Estimated by a model fitted to DFT

Calculations on fluorine in place of one phosphorus atom paired with a vacant phosphorus site in zinc-blende InP with ML-estimated HSE06 (remark: shallow levels aren't counted) yield a transition level above valence band (+2/+1) of 0.49 eV. Calculations on a complex of an extra, interstitial Cu atom and a Li atom at an interstitial site in monoclinic HfO2 in P21/c with surrogate HSE06 (remark: shallow levels aren't counted) yield a E(+2/0) − E_VBM of 4.52 eV.